Machine-learning estimates, not calculations

estimated r2SCAN run on Al2O3 in R-3c, vacancy-mediated Cd diffusion, corundum, on Al's site, paired with a vacancy of Al, charge -3 finished: hopping barrier for long-range diffusion = 2.52 eV
estimated HSE06 run on anatase TiO2, nearest-neighbour configuration of S on the O sublattice and the Y_Ti substitutional defect finished: fixed-charge binding energy (q = +3) = 0.45 eV
surrogate HSE06 run on wurtzite AlN in P63mc, Ca on Al's site next to In on Al's site finished: binding energy (positive if they attract) (Ca_Al(-1) + In_Al(0) → Ca_Al–In_Al(-1)) = -0.1 eV
ML-estimated HSE06 run on La2O3 in P-3m1, Ta hopping via vacancies, hexagonal, on La's site, paired with a vacancy of La, charge -1 finished: migration enthalpy = 1.87 eV
surrogate HSE06 run on ZrSiO4 in I41/amd, vacancy on the Zr site paired with interstitial Co finished: binding energy (positive if they attract) (Fermi level at the valence band's top) = 1.61 eV
ML-predicted HSE06 run on zinc-blende GaAs, K on Ga's site next to Nb on Ga's site (remark: shallow levels aren't counted) finished: transition level above valence band (+1/0) = 0.21 eV
estimated HSE06 run on α-quartz SiO2 in P3221, complex of iron replacing a silicon atom and a Se_O substitution (remark: shallow levels aren't counted) finished: transition level below conduction band (0/-1) = 4.15 eV
estimated HSE06 run on monoclinic HfO2, first-neighbour pair formed by substitutional As on the Hf site and an interstitial N atom (remark: shallow levels aren't counted) finished: +4/+3 ionization level above the VBM = 1.08 eV
ML-HSE06 run on crystalline InGaZnO4, with Ga and Zn ordered in rows, Hf_Zn-Li_Ga pair (remark: shallow levels aren't counted) finished: +1/0 charge-state transition energy above the VBM = 0.51 eV
surrogate HSE06 run on β-Si3N4 in P63/m, complex of B at a site normally held by Si and the Se-on-N substitution at nearest-neighbour separation finished: defect-pair binding energy for B_Si(0) + Se_N(+1) → B_Si–Se_N(+1) = 1.05 eV
surrogate HSE06 run on bixbyite Y2O3, Cl on O's site next to interstitial F (remark: shallow levels aren't counted) finished: location of ε(0/-1) above the valence band edge = 5.32 eV
ML-estimated HSE06 run on monoclinic ZrO2 in P21/c, nearest-neighbor pair of tin substituting for zirconium and carbon replacing an oxygen atom finished: binding energy (Fermi level at the host's own trapped hole's level) = -0.08 eV
ML-estimated HSE06 run on tetragonal SrTiO3, Mg on Sr's site next to interstitial Ni finished: binding energy (attraction positive) for Mg_Sr(0) + Ni_i(+2) → Mg_Sr–Ni_i(+2) = 0.42 eV
ML-predicted HSE06 run on HfZrO4 in Pc, complex of interstitial O and Li occupying one Zr site at nearest-neighbour separation, an ordered alloy finished: complex binding energy for total charge -1 = 1.55 eV
ML-predicted HSE06 run on 4H-SiC in P63mc, Mg on Si's site next to O on Si's site finished: fixed-charge binding energy (q = +1) = 1.93 eV
surrogate HSE06 run on In2O3 in Ia-3, migration of interstitial N, bixbyite, charge +5 finished: long-range migration barrier = 1.67 eV